Neural-network predictions for materials that may not exist:

When Ni with Au in solid solution (450 K) is calculated with ML-r²SCAN, the free energy change per solute atom on segregation from the bulk to grain boundaries is -0.62 eV.
When tetragonal Cs₃Ca₂InSn₂S₈ [P422, tetragonal] is calculated with ML-HSE06, the formation energy per atom is -1.23 eV atom⁻¹.